Machine-learning estimates for possibly hypothetical materials:

crystal  symmetry  theory  mass per unit volume [g/cm³]
trigonal Li₂Ac₂Hf₃ZrN₈  P31m, trigonal  ML-DFT (r2SCAN)  9.2
hexagonal ordered TaTe₀.₂₅S₁.₇₅  P6₃mc, hexagonal  ML-vdW-DF-cx  7.27
rhombohedral Ti₄Ni  R3̄m, rhombohedral  ML-DFT (r2SCAN)  5.31
rhombohedral K₃NaMnBr₆  R3̄c, rhombohedral  ML-r2SCAN+U+rVV10  3.37